## Ba2Ca2Ti3O10 (space group C2/c)
ML-HSE06 results
estimated band-gap energy: 3.52 eV

## NaCo3Hf2O6 (space group C2/m)
ML-HSE06 results
estimated band-gap energy: 1.51 eV

## CaVSiO6 (space group Cc)
ML-HSE06 results
estimated band-gap energy: 2.62 eV

## GeVTe6 (space group C2/m)
ML-HSE06 results
estimated band-gap energy: 0.08 eV

## CaCoNiGe2 (space group I-4m2)
ML-HSE06 results
estimated band-gap energy: 0.00 eV

## LaHfTe3 (space group C2/m)
ML-HSE06 results
estimated band-gap energy: 0.00 eV

## Tl2PuBr2F4 (space group C2/m)
ML-HSE06 results
estimated band-gap energy: 2.59 eV

## (OCl2)(PCl5) (space group Pm)
ML-HSE06 results
estimated band-gap energy: 4.04 eV

## La2PdS5 (space group P-1)
ML-GW (G0W0 from r²SCAN) results
estimated band-gap energy: 1.17 eV

## Cd3Fe2Zr2SiO12 (space group P-1)
ML-HSE06 results
estimated band-gap energy: 3.77 eV

## Ba2Pb3O8 (space group Cc)
ML-HSE06 results
estimated band-gap energy: 2.04 eV

## LiMg3Ag2AsP2 (space group P63/mmc)
ML-DD-RSH-CAM with spin-orbit coupling results
estimated band-gap energy: 0.80 eV